Rough figures, taken from calculations and perturbed at random

ferroelectric orthorhombic HfO$_{2}$, Sr at the Hf position complexed with Sr at the Hf position by approximate HSE06 hybrid DFT (remark: the host may rearrange around Sr_Hf–Sr_Hf(+2)) -> (2+/0) thermodynamic transition level above the valence band edge 0.16 eV
corundum (Al$_{2}$O$_{3}$), Ga at the Al position complexed with H at an interstitial site by approximate HSE06 hybrid DFT (remark: some electrons of Ga_Al–H_i(-2) may be the host's own; Ga_Al–H_i(-3) has rearranged away from the named sites; some electrons of Ga_Al–H_i(-3) may be the host's own) -> (2-/3-) thermodynamic transition level above the valence band edge 8.21 eV